Q: What does ML-HSE06+SOC give for the Al<sub>0.5</sub>In<sub>0.5</sub>P/In<sub>0.6875</sub>Ga<sub>0.3125</sub>As<sub>0.5</sub>P<sub>0.5</sub> heterojunction on a (001) InP substrate (remark: this method failed a lab check)?
A: The E<sub>c</sub>(In<sub>0.6875</sub>Ga<sub>0.3125</sub>As<sub>0.5</sub>P<sub>0.5</sub>) - E<sub>c</sub>(In<sub>0.5</sub>Al<sub>0.5</sub>P) is -0.48 eV.

Q: What does ML-r²SCAN give for ordered Ba<sub>0.6</sub>Sr<sub>0.4</sub> in R-3m?
A: The ΔH<sub>f</sub> is 0.01 eV atom⁻¹.

Task: estimate the ML-r²SCAN result for Y8Sc36In28AgAu in P4/mmm.
Answer: ω<sub>p</sub> 1.83 eV

Task: estimate the ML-r²SCAN result for Ba<sub>3</sub>Cu<sub>3</sub>Zn<sub>8</sub> in Immm.
Answer: bulk modulus 45.0 GPa

Q: What does ML-r²SCAN+rVV10 give for non-crystalline Si<sub>33</sub>C<sub>27</sub>H<sub>40</sub> (mass density 1.553 g cm⁻³) (remark: a learned potential made the glass)?
A: The formation energy per atom is 0.01 eV atom⁻¹.

Task: estimate the ML-r²SCAN result for the (20-21) surface of Ti<sub>3</sub>Ho in P6<sub>3</sub>/mmc.
Answer: electron work function 3.49 eV

Task: estimate the ML-r²SCAN with HSE06 band edges result for BeCu on Si(111), with segregated In (remark: this method failed a lab check).
Answer: barrier height Φ<sub>Bn</sub> 0.58 eV

Task: estimate the ML-r²SCAN+rVV10 result for bilayer ScAgP<sub>2</sub>Se<sub>6</sub> (remark: this method failed a lab check).
Answer: work of adhesion 0.253 J/m^2